Predictions of a model fitted to DFT.

* Hf2PtZn [Amm2]: ML-r2SCAN lowest plasma frequency 2.95 eV
* rhombohedral Rh$_4$Be$_3$Te$_5$ [R3]: ML-r2SCAN lowest plasma frequency 1.82 eV
* rhombohedral LaPd$_2$Zn [R$\bar{3}$m]: ML-r2SCAN lowest plasma frequency 3.44 eV
* In3Fe5P4 [Pm]: ML-r2SCAN lowest plasma frequency 1.30 eV